A fitted model's guesses for possibly hypothetical materials (not calculations):

[ML-HSE06+D3] Na3Hg2MnCl9 [No. 164]: formation enthalpy = -1.41 eV atom⁻¹
[ML-r2SCAN+rVV10] NaLi3Mg2H6F2 [No. 2]: formation enthalpy = -1.12 eV atom⁻¹
[ML-r²SCAN] Hf10Si7 [No. 162]: formation enthalpy = -0.81 eV atom⁻¹
[ML-r²SCAN] K2OsZnO4 [No. 7]: formation enthalpy = -1.46 eV atom⁻¹